ML estimates (not first-principles results).

## monoclinic Bi2O3(010)/monoclinic ScAl3N4(010) [wurtzite (11-20)] heterojunction
ML-r²SCAN+rVV10 with HSE06 band edges results
VBO (Bi2O3 relative to ScAl3N4): 0.1 eV